Output of a DFT surrogate for real and hypothetical materials

Q: What does ML-r²SCAN give for RhMgKF6 (space group P42nm)?
A: The hole DOS effective mass is 25.7 mₑ.

Q: What does ML-r²SCAN give for CoCr3P4 (space group Pm)?
A: The current spin polarization is 6 %.